## BiPt6V [P4/mmm]
ML-DFT (r2SCAN) results
cohesive energy (E_coh): 5.38 eV/atom

## ordered Cs0.5Rb0.5Se [Pmc2_1]
ML-r2SCAN+rVV10 results
cohesive energy (E_coh): 2.87 eV/atom

## CSbO2ZrF2 [Pm]
ML-r2SCAN+rVV10 results
cohesive energy (E_coh): 5.88 eV/atom

## Ni3InCrZn6Eu [Pnma]
ML-DFT (r2SCAN) results
cohesive energy (E_coh): 2.76 eV/atom